{"compound": "monolayer MoSi2N4 on 1T-TaS2", "method": "ML-r²SCAN+rVV10", "rigid work of separation [J/m2]": 0.3}
{"compound": "Si0.7Al0.21Y0.09OxNy glass (N/(N+O) = 0.28)", "method": "an ML model of a learned potential", "density ρ [g/cm3]": 2.9}